Predictions of a model fitted to DFT for known or invented materials (not first-principles results):

Formula  Theory  Remark  Unrelaxed work of separation [J/m2]
interface between crystalline W3VC4 and SiO2  ML-r²SCAN  a learned potential made the glass  0.6
interface between largely disordered La3Ru and HfSiO4  ML-r²SCAN  a learned potential made the glass  3.0
interface between V3Sn and HfO2  ML-r²SCAN  a learned potential made the glass  1.3
interface between CrSn and ZrO2  ML-r²SCAN  a learned potential made the glass  0.7
interface between Hf3Mg and Al2O3  ML-r²SCAN  a learned potential made the glass  2.5
interface between crystalline Hf3NbC4 and Al2O3  ML-r²SCAN  a learned potential made the glass  1.4
interface between Os3Mo and ZrO2  ML-r²SCAN  a learned potential made the glass  2.6
Pt3Lu on amorphous HfO2  ML-r²SCAN  a learned potential made the glass  2.4
HfFe on amorphous HfO2  ML-r²SCAN  a learned potential made the glass  3.6
interface between BiRu and ZrO2  ML-r²SCAN  a learned potential made the glass  0.1
interface between Hf and HfSiO4, with 4.5 O/nm² at the interface  ML-r²SCAN  a learned potential made the glass  2.4
W3Ba on amorphous SiO2  ML-r²SCAN  a learned potential made the glass  2.0